| compound | space group | system | functional | remark | (0/-1) CTL above the VBM [eV] |
|---|---|---|---|---|---|
| rubidium hexachloroplatinate | Fm-3m | sulfur at the chlorine position (S_Cl) | ML-r2SCAN+rVV10 with HSE06 band edges | further charges may be stable | 3.0 |
| SrLa2O4 | Fd-3m | magnesium at the lanthanum position (Mg_La) | ML-HSE06 | further charges may be stable | 0.9 |
| Ga4SnTe7 | Pc | interstitial tellurium (Te_i) | ML-r2SCAN with HSE06 band edges | further charges may be stable | 1.2 |
| SrMg3TiN4 | I41/a | lithium at the strontium position (Li_Sr) | ML-HSE06 | further charges may be stable | 0.3 |
| KLi2TaSe4 | Ama2 | tantalum on the lithium site (Ta_Li) | ML-r2SCAN+rVV10 with HSE06 band edges | further charges may be stable | 2.8 |
| MgS | R3m | V on Mg's site | ML-HSE06 | further charges may be stable | 4.4 |
| MgBeO2 | Pmn21 | N on O's site | ML-r2SCAN+rVV10 with HSE06 band edges | further charges may be stable | 2.7 |
| Mg5CdO6 | C2/m | vanadium at the magnesium position | ML-HSE06 | further charges may be stable | 4.6 |
| Rb2Be3S4 | Ibam | missing beryllium atom (V_Be) | ML-HSE06 | further charges may be stable | 1.2 |
| SrAgAs | P63/mmc | missing silver atom (V_Ag) | ML-HSE06 | further charges may be stable | 0.0 |
| EuSrAg2Se2F2 | P4mm | missing selenium atom (V_Se) | ML-HSE06 | further charges may be stable | 1.6 |
| MgMn2O5 | Cmcm | Mn vacancy | ML-HSE06 | further charges may be stable | 1.5 |
| MgSnAsP | Cc | As vacancy | ML-HSE06 | further charges may be stable | 0.9 |
| CuAl2AsS2 | I-4m2 | S vacancy | ML-r2SCAN with HSE06 band edges | further charges may be stable | 1.2 |
| Cd3BeTe4 | I-42m | lithium at the beryllium position (Li_Be) | ML-r2SCAN+rVV10 with HSE06 band edges | further charges may be stable | 0.1 |
| magnesium sesquicarbide | C2/m | silicon at the carbon position (Si_C) | ML-HSE06 | further charges may be stable | 1.7 |
| MgGa2O4 | Imma | C on O's site | ML-HSE06 | further charges may be stable | 3.2 |
| EuTmCuS3 | Cmcm | missing europium atom (V_Eu) | ML-r2SCAN with HSE06 band edges | further charges may be stable; 4f levels left out | 0.5 |
| strontium orthosilicate | P21/c | iron at the silicon position (Fe_Si) | ML-r2SCAN with HSE06 band edges | further charges may be stable | 2.7 |
| CdBeTe2 | I-42d | antimony at the tellurium position (Sb_Te) | ML-r2SCAN+rVV10 with HSE06 band edges | further charges may be stable | 0.6 |
| ZnMo2Se7 | P21 | lithium at the zinc position (Li_Zn) | ML-DD-RSH-CAM | further charges may be stable | 0.3 |
| YBiSe3 | P21/m | magnesium at the yttrium position (Mg_Y) | ML-r2SCAN+rVV10 with HSE06 band edges | further charges may be stable | 0.1 |
| lutetium pyrogermanate | C2/m | copper at the germanium position (Cu_Ge) | ML-r2SCAN with HSE06 band edges | further charges may be stable | 2.3 |
| Ga3AlP4 | I-42m | Si on P's site | ML-HSE06 | further charges may be stable | 0.3 |
| BaTeS3 | Pnma | phosphorus at the sulfur position (P_S) | ML-r2SCAN+rVV10 with HSE06 band edges | further charges may be stable | 1.4 |
| BeZn2P2 | P1 | germanium at the phosphorus position (Ge_P) | ML-r2SCAN with HSE06 band edges | further charges may be stable | 0.1 |
| La3CuGeSe7 | P63 | aluminum at the germanium position (Al_Ge) | ML-r2SCAN+rVV10 with HSE06 band edges | further charges may be stable | 0.1 |
| Ga4GeSb2Te | I-42m | tin at the antimony position (Sn_Sb) | ML-HSE06 | further charges may be stable | 0.0 |
| Ho3ScO6 | Ia-3 | N on O's site | ML-HSE06 | further charges may be stable; 4f levels left out | 2.3 |
| CaO2 | C2/c | C on O's site | ML-HSE06 | further charges may be stable | 3.8 |
| BaAs2 | Pc | oxygen at the arsenic position (O_As) | ML-HSE06 | further charges may be stable | 0.4 |